* amorphous Si53Mg25Al22 oxide: ML-r2SCAN meta-GGA (remark: a learned potential made the glass) formation energy per atom (ΔE_f) -3.0 eV atom⁻¹